Approximate values from a learned model for possibly hypothetical materials (not simulated directly):

rhombohedral Pr2Ni8Pd8Pb (R-3m, no. 166) by ML-DFT-r2SCAN -> interband ε2 (2 eV) 20.9
Ga9Sn2Bi (P4/mmm) by ML-DFT-r2SCAN -> interband ε2 (2 eV) 23.0
tetragonal MnGa5 (I4/mcm, no. 140) by ML-DFT-r2SCAN -> interband ε2 (2 eV) 35.9
ZnGaAl6 (P4/mmm) by ML-DFT-r2SCAN -> interband ε2 (2 eV) 33.3
orthorhombic SrLaPt2 (Pmn2_1, no. 31) by ML-DFT-r2SCAN -> interband ε2 (2 eV) 14.2
orthorhombic Sc2Ni2Ga3 (Cmcm, no. 63) by ML-DFT-r2SCAN -> interband ε2 (2 eV) 16.7
orthorhombic ScZn5 (Pmma, no. 51) by ML-DFT-r2SCAN -> interband ε2 (2 eV) 22.1
La8Co2NiPt3Rh2 (Pmmm) by ML-DFT-r2SCAN -> interband ε2 (2 eV) 20.8
orthorhombic Y4Mg8SnAu3 (Pba2, no. 32) by ML-DFT-r2SCAN -> interband ε2 (2 eV) 18.5
orthorhombic Y2Rh3AuHg2 (Pnma, no. 62) by ML-DFT-r2SCAN -> interband ε2 (2 eV) 21.2
tetragonal Lu2HfPt4Ge3 (P-4m2, no. 115) by ML-DFT-r2SCAN -> interband ε2 (2 eV) 14.4
hexagonal Au4In2Ti (P-6m2, no. 187) by ML-DFT-r2SCAN -> interband ε2 (2 eV) 24.2
TiCrCo2Ge3 (Cm) by ML-DFT-r2SCAN -> interband ε2 (2 eV) 21.7
cubic Ta2NiSb (I2_13, no. 199) by ML-DFT-r2SCAN -> interband ε2 (2 eV) 20.9
orthorhombic V6Mn5Co (Immm, no. 71) by ML-DFT-r2SCAN -> interband ε2 (2 eV) 20.6
tetragonal Pt4Ge (I4_1/amd, no. 141) by ML-DFT-r2SCAN -> interband ε2 (2 eV) 23.0
tetragonal LaAu2 (I4/mmm, no. 139) by ML-DFT-r2SCAN -> interband ε2 (2 eV) 17.1
MgNi3In4 (P4/mmm) by ML-DFT-r2SCAN -> interband ε2 (2 eV) 18.9
orthorhombic Sc8CoIr3Pd2 (Pmma, no. 51) by ML-DFT-r2SCAN -> interband ε2 (2 eV) 14.5
rhombohedral La8GeSe4S3 (R-3m, no. 166) by ML-DFT-r2SCAN -> interband ε2 (2 eV) 3.85
tetragonal Na9La3Al2Zn3InAu6 (I4mm, no. 107) by ML-DFT-r2SCAN -> interband ε2 (2 eV) 12.1
trigonal HfTiBiP (P-3m1, no. 164) by ML-DFT-r2SCAN -> interband ε2 (2 eV) 16.9
monoclinic Ba3Ca2As4 (C2/m, no. 12) by ML-r²SCAN+rVV10 -> interband ε2 (2 eV) 3.22
hexagonal Ca2NiAg3 (P6_3/mmc, no. 194) by ML-DFT-r2SCAN -> interband ε2 (2 eV) 12.9
monoclinic Gd6C3Cl5 (C2/m, no. 12) by ML-DFT-r2SCAN -> interband ε2 (2 eV) 3.05
orthorhombic TaNbGa2B4 (Amm2, no. 38) by ML-DFT-r2SCAN -> interband ε2 (2 eV) 21.4
tetragonal LaAuGe3 (I4mm, no. 107) by ML-DFT-r2SCAN -> interband ε2 (2 eV) 25.1
rhombohedral Sc6Ag2In (R3m, no. 160) by ML-DFT-r2SCAN -> interband ε2 (2 eV) 15.3
rhombohedral Sc3Rh4Al (R-3m, no. 166) by ML-DFT-r2SCAN -> interband ε2 (2 eV) 11.4
trigonal Hf3ZrV8 (P3m1, no. 156) by ML-DFT-r2SCAN -> interband ε2 (2 eV) 32.3
hexagonal Co9Sn4Ir3 (P-6, no. 174) by ML-DFT-r2SCAN -> interband ε2 (2 eV) 22.8
hexagonal LaHf3N4 (P6_3/mmc, no. 194) by ML-DFT-r2SCAN -> interband ε2 (2 eV) 2.51